# ML estimates

Compound  Symmetry  System  Functional  Remark  Result
Mn2LuGaO6  P1  -  ML-hybrid DFT (HSE06)  -  predicted band gap 1.98 eV
glassy Ti22.8La18.7O28.1N30.4  -  -  ML-DFT (r2SCAN)  a learned potential made the glass  static dielectric constant 29.0
a-ZrO2/NiSc interface  -  -  ML-DFT (r2SCAN)  a learned potential made the glass  unrelaxed work of separation 3.89 J/m²
glassy aluminum magnesium titanium oxide (Al0.53Mg0.34Ti0.13O1.395)  -  -  an ML model of a learned potential  -  density 3.06 g/cm³
Sc4In2PdAu  R-3m  -  ML-DFT (r2SCAN)  -  shear modulus 30.8 GPa
β-Ga1.5Al0.5O3/β-Al0.75In0.5Ga0.75O3 heterojunction on a (001) β-Al0.5Ga1.5O3 substrate  -  -  an ML model of a dielectric-dependent hybrid + SOC  this method failed a lab check  hole barrier from the first layer into the second -0.17 eV
TaRu6Ga3  P21/m  (10-2) surface  ML-DFT (r2SCAN)  -  work function 4.74 eV
La2Ir5Zn5  Cmmm  -  ML-r2SCAN, from the Fermi surface  -  mean plasma frequency 3.43 eV
CsSc3Mn2Sn (001) surface  I4/mmm  -  ML-DFT (PBEsol)  -  surface energy 0.11 J/m²
La3Y12Sc  Ibam  -  ML-DFT (r2SCAN)  -  bulk modulus 35.3 GPa
BaLaTi2O5N (1-10) surface  P1  -  ML-DFT (r2SCAN)  -  surface energy 1.21 J/m²
Sb  R-3m  dilute Te solute  ML-r2SCAN+rVV10  -  heat of solution from its element -0.04 eV
La4Zn2Ir  Fdd2  -  ML-DFT (r2SCAN)  -  energy of formation -0.45 eV per atom
amorphous Sn53Al21Si15In11 oxide  -  -  ML-r2SCAN+rVV10  a learned potential made the glass  density 5.43 g/cm³
amorphous Hf89Mo11 oxide  -  -  ML-r2SCAN+rVV10  a learned potential made the glass  density 8.88 g/cm³
LaScBi2O6  P-4  -  ML-DFT (r2SCAN)  -  static permittivity 32.4
Ge(SeO3)2  P21/c  N dopant on an O site (N(O))  ML-r2SCAN with HSE06 band edges  further charges may be stable  transition level above valence band (+1/0) 1.34 eV
MgIrGa3  Pmn21  -  ML-DFT (r2SCAN)  -  energy of formation -0.40 eV per atom
ZnSe(001) with a Zr2Pd overlayer  -  -  ML-DFT (r2SCAN)  -  interface energy -0.24 J/m²
C2/m Gd3BiO3(100) on I-42d MgGeAs2(001)  -  -  ML-r2SCAN+rVV10  this method failed a lab check  work of separation 1.41 J/m²
Mg2Pt3Ge  P63/mmc  (11-22) surface  ML-DFT (r2SCAN)  -  surface energy 1.33 J/m²
trigonal Ag2BaS2(0001)/rhombohedral LaAlO3(10-14) interface  -  -  ML-r2SCAN+rVV10 with HSE06 band edges  -  valence offset (film less substrate) 1.91 eV
GeC11F24  P1  -  ML-hybrid DFT (HSE06)  -  predicted band gap 5.97 eV
BaPtF4  I4/mcm  (411) surface  ML-r2SCAN+rVV10  -  surface energy 0.62 J/m²
SrMgCo2F8  P2/m  -  ML-r2SCAN+U  -  shear modulus 30.0 GPa
Sr3GaSb3  Cmce  Sb antisite on the Ga site (Sb(Ga))  ML-DD-RSH-CAM  further charges may be stable  transition level above valence band (0/-1) 0.81 eV
N26H46S2  P-1  -  ML-r2SCAN+rVV10  -  mean electron mass 1.03 electron masses
PrPaO4  Pbcm  -  ML-r2SCAN+rVV10  -  shear modulus 74 GPa
glassy niobium hafnium tantalum oxide (Nb0.69Hf0.22Ta0.09O2.39)  -  -  ML-r2SCAN+rVV10  a learned potential made the glass  formation energy -3.03 eV/atom
glassy Si37.5Zr2.4O21.1N39.1  -  -  ML-r2SCAN+rVV10  a learned potential made the glass  density 3.04 g/cm³
BiCuO2  P21/m  Pm dopant on a Cu site (Pm(Cu)), under the most favorable growth conditions for the defect  ML-r2SCAN+rVV10 with HSE06 band edges  further charges may be stable  formation energy with Fermi level in mid gap 2.34 eV
YIn2Sb9O18  P2  -  ML-r2SCAN+rVV10  -  hole mass 4.8 m_e